## interface between Cr(110) and ZnWO$_{4}$(010)
ML-r2SCAN+rVV10 with HSE06 band edges results
n-SBH: 0.41 eV

## Cr(110) on Si2N2O(010) (sinoite structure)
ML-r2SCAN+rVV10 with HSE06 band edges results
n-SBH: 3.78 eV

## interface between Pt(111) and PbWO$_{4}$(101)
ML-r2SCAN+rVV10 with HSE06 band edges results
n-SBH: 2.75 eV

## Fe(110) on MgTiO3(10−14) (ilmenite structure)
ML-r2SCAN+rVV10 with HSE06 band edges results
n-SBH: 1.04 eV

## interface between Be(0001) and tetragonal zirconia-structured ZrO$_{2}$(101)
ML-r2SCAN+rVV10 with HSE06 band edges results
n-SBH: 1.59 eV

## interface between Mo(110) and YVO$_{4}$(100)
ML-r2SCAN+rVV10 with HSE06 band edges results
n-SBH: 0.36 eV

## interface between Be(0001) and MgF$_{2}$(110)
ML-r2SCAN+rVV10 with HSE06 band edges results
n-SBH: 3.21 eV

## interface between RuAl(110) and corundum-structured In$_{2}$O$_{3}$(01−12)
ML-r2SCAN+rVV10 with HSE06 band edges results
n-SBH: -0.39 eV

## interface between Na(110) and MoO$_{3}$(100)
ML-r2SCAN+rVV10 with HSE06 band edges results
n-SBH: 0.29 eV

## Zn(0001) on Na2O(111) (antifluorite structure)
ML-r2SCAN+rVV10 with HSE06 band edges results
n-SBH: 1.70 eV

## interface between Ga(010) and polar orthorhombic hafnia-structured HfO$_{2}$(100)
ML-r2SCAN+rVV10 with HSE06 band edges results
n-SBH: 1.76 eV

## interface between Zn(0001) and baddeleyite-structured HfO$_{2}$(111)
ML-r2SCAN+rVV10 with HSE06 band edges results
n-SBH: 1.50 eV

## interface between Rh(111) and Al$_{2}$SiO$_{5}$(001)
ML-r2SCAN+rVV10 with HSE06 band edges results
n-SBH: 3.97 eV

## interface between Pd(111) and ZnTiO$_{3}$(0001)
ML-r2SCAN+rVV10 with HSE06 band edges results
n-SBH: 2.63 eV

## interface between Cr(110) and β-gallia-structured Ga$_{2}$O$_{3}$(100)
ML-r2SCAN+rVV10 with HSE06 band edges results
n-SBH: 0.16 eV

## interface between Pb(111) and ZnWO$_{4}$(010)
ML-r2SCAN+rVV10 with HSE06 band edges results
n-SBH: 0.48 eV

## interface between Al(111) and LiYF$_{4}$(101)
ML-r2SCAN+rVV10 with HSE06 band edges results
n-SBH: 3.21 eV

## interface between Au(111) and ZnWO$_{4}$(010)
ML-r2SCAN+rVV10 with HSE06 band edges results
n-SBH: 1.33 eV

## CuZn(110) on ZnF2(110) (rutile structure)
ML-r2SCAN+rVV10 with HSE06 band edges results
n-SBH: 1.33 eV

## interface between Pt$_{3}$Sn(111) and Y$_{2}$Si$_{2}$O$_{7}$(110)
ML-r2SCAN+rVV10 with HSE06 band edges results
n-SBH: 3.16 eV

## CoAl(110) on LiTaO3(10−10) (lithium niobate structure)
ML-r2SCAN+rVV10 with HSE06 band edges results
n-SBH: 1.23 eV

## interface between Pt(001) and LaGaO$_{3}$(010)
ML-r2SCAN+rVV10 with HSE06 band edges results
n-SBH: 3.30 eV

## interface between CuAu(101) and CeO$_{2}$(110)
ML-r2SCAN+rVV10 with HSE06 band edges results
n-SBH: 1.07 eV

## interface between Ag(111) and CaZrO$_{3}$(001)
ML-r2SCAN+rVV10 with HSE06 band edges results
n-SBH: 2.10 eV